| compound | symmetry | functional | remark | result |
|---|---|---|---|---|
| In0.75Ga0.25As0.4375P0.5625/InAs0.375P0.625 on InP(110) | - | ML-HSE06 + SOC | this method failed a lab check | valence band offset (In0.75Ga0.25As0.4375P0.5625 relative to InAs0.375P0.625) -0.04 eV |
| NbHfSi(210) | Pnma | ML-r2SCAN | - | electron work function 4.29 eV |
| LiAsTeO6 | P42nm | ML-r2SCAN+rVV10 | - | incompressibility 178 GPa |
| amorphous 60.8CaO-26.6Al2O3-12.7SiO2 (mol%) | - | ML-r2SCAN | a learned potential made the glass | static dielectric constant 10.1 |